Compound; Space group; Case; Theory; Remark; Result
Mg2B3C3; P6_3/mcm, #193; (11-20) face; ML-DFT (PBEsol); -; work function 3.8 eV
Sc7Se8; P-4m2, #115; -; ML-DFT (r2SCAN); -; predicted band gap 0.0 eV
crystalline Zr3AlN4 deposited on amorphous Al2O3; -; -; ML-DFT (r2SCAN); "a learned potential made the glass; this method failed a lab check"; effective work function 4.0 eV
Pt2Pd3Hf; P2_1/m, #11; -; ML-DFT (r2SCAN); -; formation energy -0.7 eV/atom
ordered inverse spinel zinc orthotitanate; -; vanadium substituting for Ti; an ML model of the study of a defect (r2SCAN, against HSE06's band edges); further charges may be stable; defect's formation energy in mid-gap, under the growth that favours it 0.0 eV
amorphous Ti0.7Sc0.3O1.13N0.48/GaN gate stack; -; -; ML-r2SCAN with hybrid band edges; "a learned potential made the glass; this method failed a lab check"; electron barrier 0.3 eV
amorphous 86.4TiO2-13.6Nb2O5 (mol%); -; -; ML-r2SCAN+rVV10; a learned potential made the glass; density 4.1 g/cm³
Fe2CoS3; P-1, #2; (100) face; ML-DFT (r2SCAN); -; ionization energy 5.4 eV
GeSe2O6; P2_1/c, #14; 300 K; ML-DFT (r2SCAN); -; isotopically pure lattice thermal conductivity 10 W/(m K)
Fm-3m ScN(100) on I4/m Ba2CaWO6(112); -; -; ML-r2SCAN+rVV10; this method failed a lab check; work of separation 1.2 J/m²
ordered CrSI0.5Cl0.5; Pc, #7; -; ML-r2SCAN+rVV10; -; mean electron effective mass 1.2 m_e
CoFeSb2P2; Pbca, #61; 300 K; ML-DFT (r2SCAN); -; isotopically pure lattice thermal conductivity 15 W/(m K)
FeGd2O6; Pcca, #54; -; ML-DFT (r2SCAN); -; bulk modulus 120 GPa
a-Ge18As11Sb4S67; -; -; an ML model of a learned potential; -; density 2.7 g/cm³
Hf2Zr14Mn3N4; P-43m; (211) surface; ML-r2SCAN+rVV10; -; work function 3.5 eV
PbAl2Pd2Ru; P4/mmm, #123; (101) face; ML-DFT (r2SCAN); -; surface energy 1.4 J/m2